rhombohedral Al2CO in R-3m, T/K = 300 | ML-r2SCAN | isotopically pure lattice thermal conductivity 16.2 W/m·K